Surrogate-model predictions

formula & functional & remark & work of separation [J/m²] \\
\hline
Zr$_2$InN (10$\bar{1}$0) [P6$_3$/mmc] deposited on hafnium triselenide (001) [P2$_1$/m] & estimated r2SCAN+rVV10 & this method failed a lab check: work of separation & 1.45 \\
NbGa$_3$ (001) [I4/mmm] deposited on BaPdS$_2$ (010) [Cmcm] & estimated r2SCAN+rVV10 & this method failed a lab check: work of separation & 0.94 \\
HZO (001) [P2$_1$] [ferroelectric hafnia (100)] deposited on sodium iodide (100) [Fm$\bar{3}$m] & estimated r2SCAN+rVV10 & - & 0.39 \\
carbon (110) [Fd$\bar{3}$m] deposited on molybdenum ditelluride (0001) [P6$_3$/mmc] & estimated r2SCAN+rVV10 & - & 0.44 \\
TiAlN$_2$ (001) [P4/mmm] [rock salt (100)] deposited on cadmium cyanamide (01$\bar{1}$2) [R$\bar{3}$m] & estimated r2SCAN+rVV10 & this method failed a lab check: work of separation & 1.43 \\
Sr$_3$P$_4$ (110) [Fdd2] deposited on barium germanate (001) [P2$_1$2$_1$2$_1$] & estimated r2SCAN+rVV10 & - & 0.79 \\
Ta$_5$Ge$_3$ (110) [I4/mcm] deposited on molybdenum dioxide (001) [P4$_2$/mnm] & estimated r2SCAN+rVV10 & - & 2.98 \\
ruthenium diboride (001) [Pmmn] deposited on rhenium (10$\bar{1}$0) [P6$_3$/mmc] & estimated r2SCAN+rVV10 & - & 6.34 \\
magnesium (0001) [P6$_3$/mmc] deposited on zinc metagermanate (0001) [R$\bar{3}$] & estimated r2SCAN+rVV10 & this method failed a lab check: work of separation & 1.11 \\
copper (001) coating on Al-terminated Nb$_2$AlC (0001) (211 MAX structure) & estimated r2SCAN+rVV10 & this method has passed no lab check, and failed one on pairs that react & 3.66 \\
platinum (001) coating on tin monoxide (001) (litharge structure) & estimated r2SCAN+rVV10 & this method failed a lab check: a work of adhesion's change between two substrates & 2.55 \\
TbZn (110) [Pm$\bar{3}$m] deposited on zinc selenide (110) [F$\bar{4}$3m] & estimated r2SCAN+rVV10 & this method failed a lab check: work of separation & 1.58 \\
Zr$_5$Te$_6$ (11$\bar{2}$0) [P$\bar{3}$m1] deposited on yttrium disilicide (11$\bar{2}$0) [P6/mmm] & estimated r2SCAN+rVV10 & - & 1.41 \\
calcium zirconate (001) [Pnma] deposited on lanthanum tantalate (001) [P2$_1$/c] & estimated r2SCAN+rVV10 & - & 1.45 \\
thorium (110) [Fm$\bar{3}$m] deposited on alumina (01$\bar{1}$2) [R$\bar{3}$c] & estimated r2SCAN+rVV10 & this method failed a lab check: work of separation & 1.33 \\
Hf$_2$Ge (101) [I4/mcm] deposited on praseodymium dihydride (111) [Fm$\bar{3}$m] & estimated r2SCAN+rVV10 & - & 1.84 \\